Machine-learning estimates, not calculations

[ML-estimated HSE06] alpha-quartz SiO2 (P3221), C atom occupying a Si site next to a Li atom at an interstitial site (remark: shallow levels aren't counted): transition level for +2/+1 relative to the VBM = 0.06 eV